{"formula": "SrxPb1−xZrO3 (x = 0.5)/PbHfO3 on SrTiO3(001)", "xc": "an ML model of a dielectric-dependent hybrid + SOC", "remark": "this method failed a lab check", "hole barrier from Sr0.5Pb0.5ZrO3 into PbHfO3 [eV]": 0.24}
{"formula": "SrMgSe2", "sg": "Pm", "xc": "ML-r2SCAN and r2SCAN+rVV10", "high-frequency dielectric constant ε_∞": 4.89}
{"formula": "LiSrVF6", "sg": "P-31c", "xc": "ML-r2SCAN", "G-modulus [GPa]": 25.0}
{"formula": "Sr2ErSbO6", "sg": "Fm-3m", "xc": "ML-r2SCAN", "static dielectric constant κ": 25.2}
{"formula": "β-AlInxGa1−xO3 (x = 0.5)/β-(AlxIn1−x)2O3 (x = 0.75) on β-Al0.75In0.5Ga0.75O3(001)", "xc": "an ML model of a dielectric-dependent hybrid + SOC", "remark": "this method failed a lab check", "hole barrier from β-AlIn0.5Ga0.5O3 into β-Al1.5In0.5O3 [eV]": 0.26}
{"formula": "a-Gd0.8Al0.2O1.5 in contact with single-layer MoS2", "xc": "ML-r2SCAN with hybrid band edges", "remark": "a learned potential made the glass; this method failed a lab check", "conduction band offset (Gd0.8Al0.2O1.5 relative to MoS2) [eV]": 3.41}
{"formula": "Na2WF6", "sg": "P-31m", "xc": "ML-r2SCAN+U", "bulk modulus B_0 [GPa]": 41.8}
{"formula": "Ba0.08Te0.45Se0.47 glass", "xc": "ML-r2SCAN+rVV10", "remark": "a learned potential made the glass", "density ρ [g/cc]": 5.22}
{"formula": "ordered Hg0.5Cd0.5SiP2", "sg": "I-4", "case": "(100) surface", "xc": "ML-r2SCAN", "ionization potential (IP) [eV]": 5.43}
{"formula": "Hf3Si13Ni18Au3Se", "sg": "Ima2", "xc": "ML-r2SCAN", "estimated bandgap energy [eV]": 0.00}
{"formula": "Sr6CdFeAs2O15", "sg": "Cmc21", "xc": "ML-r2SCAN", "conduction-band effective mass [m₀]": 6.1}
{"formula": "Ba3(TiO3)Br4", "sg": "Pnma", "xc": "ML-r2SCAN", "hole effective mass [m₀]": 5.4}
{"formula": "trigonal BaMg2P2(0001) on top of rhombohedral NaTmS2(10-14)", "xc": "ML-r2SCAN+rVV10", "remark": "this method failed a lab check", "ideal work of separation (W_sep) [J/m2]": 0.92}
{"formula": "Si0.84Al0.16O1.92 glass", "xc": "ML-r2SCAN", "remark": "a learned potential made the glass", "estimated band gap E_g including band-tail states [eV]": 5.05}
{"formula": "Pd(111)/TiSi2(001) (C49 structure) interface", "xc": "ML-r2SCAN+rVV10", "remark": "this method failed a lab check", "separation work [J/m2]": 4.55}
{"formula": "Sr3Au on amorphous HfO2", "xc": "ML-r2SCAN", "remark": "a learned potential made the glass", "W_sep (unrelaxed) [J/m2]": 2.27}